Approximate values: calculated results with some random noise added.

Modelling the hafnium-oxygen pair (Hf_Si–O_N) in β-silicon nitride (remark: the host may rearrange around Hf_Si–O_N(-1)) with approximate HSE06, one finds that the metastable transition level above valence band (-1/-2) is 4.75 eV.
Approximate HSE06 metastable transition level above valence band (+2/+1) for the gallium-vacancy pair (Ga_Zn–V_Zn) in IGZO (InGaZnO4) (P2/m, ordered alloy structure) (remark: the host may rearrange around Ga_Zn–v_Zn(+2); a lower state of Ga_Zn–v_Zn(+2) may be missing): 1.59 eV.
Note that the approximate HSE06 metastable transition level above valence band (-4/-5) for the tungsten-vacancy pair (W_Hf–V_Zr) in HZO (HfZrO4) (Pc, ordered alloy structure) (remark: a level of W_Hf–v_Zr may be missing) is about 5.3 eV.
What does approximate r2SCAN give for the metastable transition level above valence band (0/-1) of interstitial H in theta-Al2O3 (C2/m)? about 2.31 eV.
In approximate HSE06, the metastable transition level above valence band (-1/-2) associated with the lutetium-copper pair (Lu_Hf–Cu_i) in m-hafnium oxide is about 4.40 eV.
The approximate r2SCAN metastable transition level above valence band (0/-1) for Mg on C's site next to Mg on C's site in C (Fd-3m) is 1.43 eV.
In this work, the metastable transition level above valence band (0/-1) for the lithium-vacancy pair (Li_Zn–V_O) in wurtzite zinc oxide at the approximate r2SCAN level is about 1.1 eV.
